These calculated values have been blurred a little, so none is exact

We ran approximate HSE06 on P on Si's site next to a vacancy of Si in 4H-SiC (remark: P_Si–v_Si can rearrange into a lower defect) and found that its 0/-1 thermodynamic level (from VBM) is 1.46 eV.